K0.5Ag0.5NbO3/K0.5Ag0.5TaO3 grown on KTaO3(001) by an ML model of a dielectric-dependent hybrid + SOC (remark: this method failed a lab check) -> E_c(K0.5Ag0.5TaO3) - E_c(K0.5Ag0.5NbO3) 0.66 eV
PbSnO3/BaZrO3 on LaYO3(001) by an ML model of a dielectric-dependent hybrid + SOC (remark: this method failed a lab check) -> E_c(BaZrO3) - E_c(PbSnO3) 1.70 eV
β-Al0.5In0.25Ga1.25O3/β-AlIn0.25Ga0.75O3 grown on β-Al0.5Ga1.5O3(−201) by an ML model of a dielectric-dependent hybrid + SOC (remark: this method failed a lab check) -> E_c(β-AlIn0.25Ga0.75O3) - E_c(β-Al0.5In0.25Ga1.25O3) 0.37 eV
SrZr0.5Sn0.5O3/KTaO3 grown on SrTiO3(001) by an ML model of a dielectric-dependent hybrid + SOC (remark: this method failed a lab check) -> E_c(KTaO3) - E_c(SrZr0.5Sn0.5O3) -2.77 eV
SrGeO3/SrSnO3 grown on YGaO3(001) by an ML model of a dielectric-dependent hybrid + SOC (remark: this method failed a lab check) -> E_c(SrSnO3) - E_c(SrGeO3) 1.67 eV
Sr0.5Pb0.5HfO3/BiLuO3 on NaTa0.75Nb0.25O3(001) by an ML model of a dielectric-dependent hybrid + SOC (remark: this method failed a lab check) -> E_c(BiLuO3) - E_c(Sr0.5Pb0.5HfO3) -0.04 eV
YInO3/Sr0.5Ca0.5HfO3 grown on Sr0.5Ca0.5SnO3(001) by an ML model of a dielectric-dependent hybrid + SOC (remark: this method failed a lab check) -> E_c(Sr0.5Ca0.5HfO3) - E_c(YInO3) 0.94 eV
PbSnO3/CaSn0.5Ge0.5O3 grown on KTaO3(001) by an ML model of a dielectric-dependent hybrid + SOC (remark: this method failed a lab check) -> E_c(CaSn0.5Ge0.5O3) - E_c(PbSnO3) 0.07 eV
K0.5Ag0.5NbO3/SrHf0.75Ti0.25O3 on KTa0.25Nb0.75O3(001) by an ML model of a dielectric-dependent hybrid + SOC (remark: this method failed a lab check) -> E_c(SrHf0.75Ti0.25O3) - E_c(K0.5Ag0.5NbO3) 1.59 eV
Ba0.5Sr0.5Zr0.5Hf0.5O3/BaTiO3 grown on NdScO3(001) by an ML model of a dielectric-dependent hybrid + SOC (remark: this method failed a lab check) -> E_c(BaTiO3) - E_c(Ba0.5Sr0.5Zr0.5Hf0.5O3) -1.80 eV
β-Al0.5Ga1.5O3/β-AlIn0.5Ga0.5O3 grown on β-Ga2O3(−201) by an ML model of a dielectric-dependent hybrid + SOC (remark: this method failed a lab check) -> E_c(β-AlIn0.5Ga0.5O3) - E_c(β-Al0.5Ga1.5O3) -0.04 eV
LaLuO3/CaSnO3 grown on CaZr0.75Ti0.25O3(001) by an ML model of a dielectric-dependent hybrid + SOC (remark: this method failed a lab check) -> E_c(CaSnO3) - E_c(LaLuO3) -2.98 eV
β-In0.5Ga1.5O3/β-Al0.75Ga1.25O3 grown on β-Ga2O3(−201) by an ML model of a dielectric-dependent hybrid + SOC (remark: this method failed a lab check) -> E_c(β-Al0.75Ga1.25O3) - E_c(β-In0.5Ga1.5O3) 0.76 eV
β-AlGaO3/β-Ga2O3 grown on β-Al0.5Ga1.5O3(010) by an ML model of a dielectric-dependent hybrid + SOC (remark: this method failed a lab check) -> E_c(β-Ga2O3) - E_c(β-AlGaO3) -1.12 eV
Sr0.5Pb0.5HfO3/PbZrO3 grown on NdScO3(001) by an ML model of a dielectric-dependent hybrid + SOC (remark: this method failed a lab check) -> E_c(PbZrO3) - E_c(Sr0.5Pb0.5HfO3) -0.79 eV
Ba0.5Pb0.5Hf0.5Ti0.5O3/Ba0.5Pb0.5ZrO3 grown on BaSn0.5Ti0.5O3(001) by an ML model of a dielectric-dependent hybrid + SOC (remark: this method failed a lab check) -> E_c(Ba0.5Pb0.5ZrO3) - E_c(Ba0.5Pb0.5Hf0.5Ti0.5O3) 0.66 eV
β-Al0.75Ga1.25O3/β-Al1.25In0.5Ga0.25O3 grown on β-Al0.5Ga1.5O3(001) by an ML model of a dielectric-dependent hybrid + SOC (remark: this method failed a lab check) -> E_c(β-Al1.25In0.5Ga0.25O3) - E_c(β-Al0.75Ga1.25O3) -0.24 eV
KTa0.5Sb0.5O3/PbSn0.5Ti0.5O3 grown on SrTiO3(001) by an ML model of a dielectric-dependent hybrid + SOC (remark: this method failed a lab check) -> E_c(PbSn0.5Ti0.5O3) - E_c(KTa0.5Sb0.5O3) -0.88 eV
La0.5Y0.5Al0.5Sc0.5O3/PbTiO3 grown on PrScO3(001) by an ML model of a dielectric-dependent hybrid + SOC (remark: this method failed a lab check) -> E_c(PbTiO3) - E_c(La0.5Y0.5Al0.5Sc0.5O3) -2.87 eV
K0.5Ag0.5TaO3/BiGaO3 grown on BiInO3(001) by an ML model of a dielectric-dependent hybrid + SOC (remark: this method failed a lab check) -> E_c(BiGaO3) - E_c(K0.5Ag0.5TaO3) -0.12 eV
NaTaO3/SrHfO3 on SrSnO3(001) by an ML model of a dielectric-dependent hybrid + SOC (remark: this method failed a lab check) -> E_c(SrHfO3) - E_c(NaTaO3) 2.01 eV
β-AlGaO3/β-Al0.25In0.25Ga1.5O3 on β-Al0.25Ga1.75O3(−201) by an ML model of a dielectric-dependent hybrid + SOC (remark: this method failed a lab check) -> E_c(β-Al0.25In0.25Ga1.5O3) - E_c(β-AlGaO3) -0.76 eV
AgNbO3/LaAl0.25Sc0.75O3 grown on BaTiO3(001) by an ML model of a dielectric-dependent hybrid + SOC (remark: this method failed a lab check) -> E_c(LaAl0.25Sc0.75O3) - E_c(AgNbO3) 3.21 eV
β-In0.5Ga1.5O3/β-Al1.25In0.5Ga0.25O3 grown on β-Al1.5In0.25Ga0.25O3(001) by an ML model of a dielectric-dependent hybrid + SOC (remark: this method failed a lab check) -> E_c(β-Al1.25In0.5Ga0.25O3) - E_c(β-In0.5Ga1.5O3) 0.80 eV